Approximate values: calculated results with some random noise added.

The approximate HSE06 hybrid DFT data give the pairing energy (Cd_In′ + Cd_In′ ⇌ (Cd_In-Cd_In)′′, energy cost of separating the pair) for the Cd–Cd complex (Cd_In–Cd_In) in zinc-blende InP (#216) as -0.15 eV.
With the approximate r²SCAN+rVV10 with HSE06 band edges functional, the Ec(top layer) - Ec(bottom layer) for a BiOBr/Bi₂Se₃ heterobilayer works out to 0.32 eV.
This section concerns the Sn–N complex (Sn_Hf–Nᵢ) in monoclinic HfO₂ (#14), whose transition level ε(2+/+) measured from the VBM in approximate r2SCAN meta-GGA is 1.20 eV.
Here the transition level ε(2+/+) measured from the VBM for the vacancy–H complex (V_Hf–Hᵢ) in ferroelectric orthorhombic HfO₂ (remark: the host may rearrange around v_Hf–H_i(+2); a lower state of v_Hf–H_i(+2) may be missing; the host may rearrange around v_Hf–H_i(+1)) is given by approximate r2SCAN meta-GGA as about 0.40 eV.
Entry for the Ga–Fe complex (Ga_Si–Feᵢ) in diamond cubic Si: approximate r2SCAN meta-GGA transition level ε(+/0) measured from the VBM = -0.02 eV.
Q: What is the approximate HSE06 hybrid DFT transition level ε(0/-) measured from the VBM for the N–vacancy complex (N_O–V_O) in sinoite (Si₂N₂O)? A: 2.47 eV.
Entry for the tetragonal MgF₂(100)/orthorhombic Ge₂ON₂(110) heterojunction: approximate r²SCAN+rVV10 with HSE06 band edges Ec(film) - Ec(substrate) = about 1.38 eV.
Note on a phosphorene/MoSi₂N₄ heterobilayer (remark: this method failed a lab check: barrier for holes): Ev(bottom layer) - Ev(top layer) with approximate r²SCAN+rVV10 with HSE06 band edges is about -0.70 eV.
At the approximate HSE06 hybrid DFT level, the metastable transition level ε(+/0) measured down from the CBM for the Cl–Cl complex (Cl_O–Cl_O) in alpha-Al₂O₃ (#167) is 1.03 eV.
